Surrogate-model predictions

| Crystal | System | Functional | Remark | Thermodynamic charge transition level (0/-1) from the valence band [eV] |
|---|---|---|---|---|
| monoclinic HfO2 | Be_Hf-V_O pair | ML-predicted HSE06 | shallow levels aren't counted | 4.64 |